Ca4Cu3TiO9 (P21) by ML-r²SCAN => estimated gap slope with log volume 0.23 eV
monoclinic CaCoN3 (C2/m) by ML-r²SCAN => estimated gap slope with log volume 1.36 eV
monoclinic Mg2CoMoO6 (P2_1/c) by ML-r2SCAN+U => estimated gap slope with log volume 2.84 eV
triclinic Cs4KLiIn2F12 (P-1) by ML-r²SCAN => estimated gap slope with log volume -3.10 eV
monoclinic Sr2Ge2O5 (P2_1/c) by ML-r²SCAN => estimated gap slope with log volume -1.64 eV
trigonal MgAl2I8 (P-3m1) by ML-r2SCAN+rVV10 => estimated gap slope with log volume 1.30 eV
Mg2NiF6 (R3) by ML-r2SCAN+U => estimated gap slope with log volume -0.93 eV
C10H16Sm2Mo4N2O22 (C2) by ML-r2SCAN+U+rVV10 (remark: 4f levels left out) => estimated gap slope with log volume 1.38 eV
orthorhombic SrGdS(BS3) (Pnma) by ML-r²SCAN => estimated gap slope with log volume 0.55 eV
triclinic N(SO4)F (P-1) by ML-r2SCAN+U => estimated gap slope with log volume 0.00 eV
monoclinic CaSe3 (Pc) by ML-r2SCAN+rVV10 => estimated gap slope with log volume 2.50 eV
trigonal La6NiGe2S14 (P3) by ML-r²SCAN => estimated gap slope with log volume 1.17 eV